Ca3Lu2Ga3BiO12 (Pc) by ML-r2SCAN → effective mass of electrons 1.23 m_e
NaEuC2O6 (No. 1) by ML-r2SCAN → effective mass of electrons 14.6 m_e
H14C9SeN8O3 (P21) by ML-r2SCAN+rVV10 → effective mass of electrons 7.9 m_e
La2AgGaS5 (Cmc21) by ML-r2SCAN, without spin-orbit coupling, over all directions → effective mass of electrons 0.66 m_e
PdFeAsO6 (No. 15) by ML-r2SCAN+U → effective mass of electrons 2.50 m_e
K2TiBr4I2 (C2/m) by ML-r2SCAN+rVV10 → effective mass of electrons 2.51 m_e
ScYLa2S6 (No. 14) by ML-r2SCAN → effective mass of electrons 1.43 m_e
Ge2Se3 (No. 5) by ML-r2SCAN+rVV10 → effective mass of electrons 0.67 m_e
MgGd2O2Se2 (No. 166) by ML-r2SCAN → effective mass of electrons 1.43 m_e
Rb2MgSnCl6 (Fm-3m) by ML-r2SCAN+rVV10 → effective mass of electrons 0.57 m_e
Mg3Rh2H12 (R3) by ML-r2SCAN → effective mass of electrons 0.77 m_e
SnHf2CaS6 (No. 20) by ML-r2SCAN+rVV10 → effective mass of electrons 0.75 m_e